compound; symmetry; method; cohesive energy [eV/atom]
Ba3Cu3Sb4Te3As; P-1; ML-r²SCAN; 3.5